Crystal  Space group  System  Theory  Remark  Result
Cs₃In₅B₂S₁₂ (001) surface  #12  -  an ML model of the study of adsorption in HSE06 (starting from r²SCAN's structures)  -  adsorption energy of CO by HSE06 -0.12 eV
LuScAl₂O₆  #31  oxygen vacancy (V_O) diffusion, ion charge: -2, path: the easiest  ML-HSE06 on a learned potential's paths  -  migration barrier 0.74 eV
Zn₂SbScN₄  #82  temperature: 300 K  ML-r2SCAN  -  isotopically pure lattice thermal conductivity 31.1 W/(m K)
a-Si₀.₆₁Ta₀.₂₇Y₀.₁₂Ox  -  -  ML-r2SCAN  a learned potential made the glass  predicted gap with tail states 4.04 eV
β-calcium  -  isolated Mn impurity  ML-r2SCAN  -  heat of solution from its element 0.73 eV
Pd₅Ga₂ (201̄) surface  #15  -  ML-r2SCAN  -  work function 4.72 eV
Li₂TaV₂O₁₅ (001) surface  #2  -  ML-RPBE  -  adsorption energy of OH by RPBE 1.65 eV
Mn₇Ni₄Si₅  #215  -  ML-r²SCAN, quasi-harmonic to first order  -  mean linear thermal expansion at 300 K by r2SCAN 13.2 10⁻⁶/K
a-La-Si-O-N (cation ratio La:Si = 53:47, N/(N+O) = 0.18)  -  -  ML-r²SCAN+rVV10  a learned potential made the glass  formation energy -3.09 eV/atom
Hf₂Pt₉Al  #123  -  ML-r2SCAN  -  mean linear thermal expansion at 300 K 8.5 ppm/K
Ga₃Fe₁₀Sn₂  #62  -  ML-r2SCAN  -  formation energy 0.01 eV per atom
Fe₃Si–AlGaAs₂(001) interface  -  -  ML-r2SCAN  -  interface energy 2.14 J/m²
ordered Ba₁.₅Ca₁.₅NaTa₃O₁₁  #2  -  ML-r²SCAN+rVV10  -  bulk modulus 105 GPa
a-W₀.₇₁Ti₀.₂₉Ox  -  -  ML-r²SCAN with HSE06's shift  a learned potential made the glass; this method failed a lab check  predicted Tauc gap 4.02 eV
junction between In₀.₁₈₇₅Al₀.₃₇₅Ga₀.₄₃₇₅P and GaAs (substrate: In₀.₀₆₂₅Al₀.₈₁₂₅Ga₀.₁₂₅As₀.₉₃₇₅Sb₀.₀₆₂₅(001))  -  -  ML-HSE06+SOC  this method failed a lab check  electron barrier from the first layer into the second -0.11 eV
Lu₉Ti₉AlRu₃  #8  -  ML-r2SCAN  -  bulk modulus 83 GPa
Ba3RaO4  R3m  -  ML-PBE0  -  electronic permittivity 3.54
strontium hydroxide bromide (Sr(OH)Br)  #62  bromine vacancy (V_Br)  ML-DD-RSH-CAM  further charges may be stable  transition level above valence band (+1/0) 5.98 eV
cadmium titanate (CdTiO₃)  #161  (112̄0)-oriented surface, from the bulk band edges  ML-HSE06  -  ionization potential 7.61 eV
Cd₃Ga₂Si₅Ag₆Po₆Se₈  #2  -  ML-r2SCAN  -  electronic permittivity 10.1
BaBe₃Al₄Te₄As₄  #14  magnesium substitutional on aluminum (Mg_Al), growth conditions most conducive to defect formation  ML-r²SCAN+rVV10 with HSE06 band edges  further charges may be stable  formation energy with Fermi level in mid gap 0.19 eV
Ba₃LaNb₃O₁₂  #2  -  ML-r2SCAN  -  electronic permittivity 4.32
La₃Au₃Pb  #63  -  ML-PBEsol  -  formation energy -0.77 eV per atom
Cu₂MgSiSe₃S  #1  temperature: 300  ML-r2SCAN  -  mean lattice thermal conductivity with one isotope of each element at 300 K by the Boltzmann equation in r2SCAN 4.0 W/(m K)